Estimated by a model fitted to DFT

compound, symmetry, case, functional, remark, result
4H-SiC, P63mc, Al on C's site next to Fe on C's site, estimated HSE06, shallow levels aren't counted, location of ε(+2/+1) above the valence band edge 0.51 eV
monoclinic HfO2, -, cadmium in place of one hafnium atom beside an As_O substitution, surrogate HSE06, shallow levels aren't counted, energy of the -1/-2 transition above the valence band top 3.06 eV
β-Ga2O3, -, "nearest-neighbor pair of an extra, interstitial N atom and Fe on the Ga site", estimated HSE06, shallow levels aren't counted, "+2/+1 level, VBM-referenced 1.32 eV"
bulk 2H-MoS2, -, C_S-Hf_Mo complex, ML-estimated HSE06, shallow levels aren't counted, position of the -1/-2 level above the VBM 0.88 eV
fluorite CaF2, -, In_Ca-In_Ca pair, ML-estimated HSE06, shallow levels aren't counted, thermodynamic charge transition level (0/-2) from the valence band 8.19 eV
α-Al2O3, -, C on Al's site next to Sr on Al's site, ML-predicted HSE06, shallow levels aren't counted, position of the 0/-1 level above the VBM 5.17 eV
silicon, -, vacancy on the Si sublattice paired with Mn at an interstitial site at nearest-neighbour distance, ML-HSE06, shallow levels aren't counted, +1/0 ionization level above the VBM 0.36 eV